Values estimated by a neural network.

With ML-r²SCAN with HSE06 band edges, we obtain for N substituting for O in Al<sub>2</sub>Ge<sub>2</sub>O<sub>7</sub> (#15) (remark: further charges may be stable) an E(0/-) - E<sub>VBM</sub> of 2.78 eV. Calculations on In0.3125Al0.625Ga0.0625P/In0.1875Al0.8125As0.6875Sb0.3125 on In0.875Al0.125As(001) with ML-HSE06 + SOC (remark: this method failed a lab check) yield a CBO (In<sub>0.1875</sub>Al<sub>0.8125</sub>As<sub>0.6875</sub>Sb<sub>0.3125</sub> − In<sub>0.3125</sub>Al<sub>0.625</sub>Ga<sub>0.0625</sub>P) of 0.45 eV. Calculations on TlMg6AlGe3O13(OH)F (P-1) with ML-HSE06 hybrid DFT yield an estimated bandgap energy of 4.01 eV. With ML-r2SCAN meta-GGA, we obtain for Ba<sub>8</sub>Ga<sub>2</sub>Ge (#12) an average linear thermal expansion coefficient at 300 K of 19.3 ppm/K.